Machine-learning estimates, not calculations

According to estimated DFT-r2SCAN, diffusion of beryllium-site scandium via beryllium vacancies in wurtzite BeO (singly negative) has a migration barrier of 2.3 eV.
At the ML-DFT-HSE06 level, the complex formed by a substitutional nitrogen atom and a substitutional palladium atom in diamond-cubic Ge (Fd-3m) (remark: shallow levels aren't counted) shows a transition level above valence band (+1/0) of 0.13 eV.
At the ML-predicted DFT-HSE06 level, the complex formed by boron substituting for carbon and the nitrogen interstitial in 4H-SiC shows a binding energy (positive if they attract) (between neutral defects) of 2.21 eV.
At the ML-predicted DFT-HSE06 level, the complex formed by an arsenic self-interstitial and the fluorine interstitial in ZB GaAs shows a binding energy (positive if they attract) (between neutral defects) of 1.44 eV.
According to estimated DFT-HSE06, Ta migration by the vacancy mechanism in ZnSe (F-43m) (zinc-blende, on Zn's site, paired with a vacancy of Zn, charge +1) has a migration barrier of 1.78 eV.
According to ML-predicted DFT-r2SCAN, diffusion of interstitial potassium in zinc-blende InP (singly positive) has a migration barrier of 1.17 eV.
According to ML-estimated DFT-r2SCAN, diffusion of oxygen-site carbon via oxygen vacancies in α-quartz GeO2 (net charge 0) has a migration barrier of 3.06 eV.
According to ML-DFT-HSE06, the complex formed by cadmium substituting for zirconium and the beryllium interstitial in ZrHfO4 (Pc) (long-range-ordered alloy) has a binding energy (positive if they attract) (between neutral defects) of 8 eV.
At the surrogate DFT-HSE06 level, Cl on Sb's site next to Na on Ga's site in zinc-blende GaSb (F-43m) shows a binding energy (positive if they attract) (Fermi level at the valence band's top) of 1.71 eV.
According to ML-DFT-HSE06, the complex formed by gallium substituting for titanium and phosphorus substituting for oxygen in anatase TiO2 has a binding energy (positive if they attract) (Ga_Ti(-1) + P_O(+5) → Ga_Ti–P_O(+4)) of 1.42 eV.
According to ML-predicted DFT-HSE06, interstitial C next to interstitial K in zinc-blende SiGe (F-43m) (an ordered alloy) (remark: shallow levels aren't counted) has a transition level above valence band (0/-1) of 0.64 eV.
At the ML-DFT-HSE06 level, the complex formed by barium substituting for zirconium and lanthanum substituting for zirconium in baddeleyite (ZrO2) shows a binding energy (positive if they attract) (between neutral defects) of 0.63 eV.
At the ML-DFT-HSE06 level, the complex formed by phosphorus substituting for nitrogen and titanium substituting for silicon in beta-Si3N4 (P63/m) shows a binding energy (positive if they attract) (P_N(+2) + Ti_Si(0) + h⁺ → P_N–Ti_Si(+3)) of 1.44 eV.
According to ML-predicted DFT-HSE06, the complex formed by cadmium substituting for gallium and tellurium substituting for nitrogen in hexagonal GaN has a binding energy (positive if they attract) (Cd_Ga(-1) + Te_N(+1) → Cd_Ga–Te_N(0)) of 0.66 eV.
At the surrogate DFT-HSE06 level, F on O's site next to interstitial K in α-quartz SiO2 (P3221) shows a binding energy (positive if they attract) (Fermi level at the conduction band's bottom) of 0 eV.
According to ML-DFT-HSE06, Se migration by the interstitial mechanism in Y3Al5O12 (Ia-3d) (garnet, charge +6) has a migration barrier of 2.17 eV.
According to ML-DFT-HSE06, Si on Sn's site next to a vacancy of O in rutile SnO2 (P42/mnm) (remark: shallow levels aren't counted) has a transition level above valence band (+1/0) of 2.8 eV.
At the estimated DFT-HSE06 level, C on Si's site next to Ga on O's site in HfSiO4 (I41/amd) shows a binding energy (positive if they attract) (C_Si(0) + Ga_O(-1) → C_Si–Ga_O(-1)) of 2.41 eV.
At the ML-predicted DFT-r2SCAN level, diffusion of interstitial platinum in zinc-blende CdTe (net charge 0) shows a migration barrier of 0.65 eV.
At the ML-DFT-r2SCAN level, diffusion of interstitial arsenic in wurtzite ZnO (singly negative) shows a migration barrier of 1.04 eV.
At the surrogate DFT-HSE06 level, the complex formed by lutetium substituting for hafnium and the iron interstitial in monoclinic HfO2 (P21/c) (remark: shallow levels aren't counted) shows a transition level above valence band (-2/-3) of 5.67 eV.
At the estimated DFT-HSE06 level, Y on Ga's site next to interstitial F in CuAu-I ordered InGaAs2 (P-4m2) (an ordered alloy) (remark: shallow levels aren't counted) shows a transition level below conduction band (+1/-1) of 0.55 eV.
According to surrogate DFT-HSE06, the complex formed by a substitutional sulfur atom and the manganese interstitial in diamond cubic Si (Fd-3m) has a binding energy (positive if they attract) (S_Si(0) + Mn_i(+1) → S_Si–Mn_i(+1)) of 1.56 eV.
According to ML-predicted DFT-HSE06, the complex formed by niobium substituting for tin and the vanadium interstitial in tetragonal SnO (remark: shallow levels aren't counted) has a transition level above valence band (+4/+3) of 0.15 eV.